Surrogate-model predictions

crystal	space group	case	method	remark	transition level above valence band (+4/+3) [eV]
monoclinic HfO2	P21/c	Br on O's site next to N on O's site	ML-predicted HSE	shallow levels aren't counted	1.13